Surrogate-model predictions

We ran ML-estimated r2SCAN+rVV10 on hexagonal WN(0001) on a cubic BaTe(100) substrate (remark: this method failed a lab check: work of separation) and found that its work of separation is 1.5 J/m².
We ran ML-estimated r2SCAN+rVV10 on Fm-3m HfN(100) on P4/mbm Nb3B2(110) and found that its work of separation is 3.5 J/m².